Estimates from a network trained on simulations for real and hypothetical materials (not calculations)

ML-DFT-r2SCAN gives Ta$_{5}$VAl$_{2}$ (P$\bar{4}$m2) a stiffness matrix element C$_{11}$ of 308 GPa. ML-DFT-r2SCAN predicts that CsAg(NO$_{3}$)$_{2}$ (C2/m) has a stiffness matrix element C$_{11}$ of 30 GPa.